Y0.5La0.5ScO3/potassium tantalate grown on SrZr0.5Ti0.5O3(001) by an ML model of a dielectric-dependent hybrid+SOC (remark: this method failed a lab check) => electron barrier from the first layer into the second -2.55 eV